Machine-learning estimates, not calculations

According to estimated r²SCAN+rVV10, orthorhombic TiSi(210) on tetragonal Co₂B(101) has a work of interfacial separation of 3.76 J/m2.